| Crystal | Symmetry | Functional | Bulk modulus B_0 [GPa] |
|---|---|---|---|
| Zr4CAs3 | P3m1 | ML-DFT (PBEsol) | 147 |
| Zr4GeSb | P4/mcc | ML-DFT-LDA | 134 |
| As3Se2 | P42/mnm | ML-r2SCAN meta-GGA | 25.9 |
| Ir2GeSi | Pmmn | ML-r2SCAN meta-GGA | 218 |
| Ti3CuB5 | P-62m | ML-DFT (PBEsol) | 239 |
| In2Ga6Te9S3 | P1 | ML-r2SCAN meta-GGA | 25.8 |
| SrMn6SiO12 | I41/acd | ML-r2SCAN+U | 164 |
| Y3AuZn5 | P-62m | ML-r2SCAN meta-GGA | 82 |
| CaTi3C6 | P-3m1 | ML-r2SCAN+rVV10 | 178 |
| Ca4SnBi4 | P-43n | ML-r2SCAN meta-GGA | 32.7 |
| KBa2PuO6 | P21/c | ML-r2SCAN+U | 66 |
| Cd2Ge2Ta2O9 | P-3c1 | ML-r2SCAN+U | 69 |
| ReRh8 | I4/mmm | ML-r2SCAN meta-GGA | 295 |
| Ti2CrN9 | Imm2 | ML-r2SCAN meta-GGA | 92 |
| Hf3Nb3Mo3C3N7 | Amm2 | ML-r2SCAN meta-GGA | 313 |
| Pr3RhTe4 | I-42d | ML-r2SCAN+rVV10 | 64 |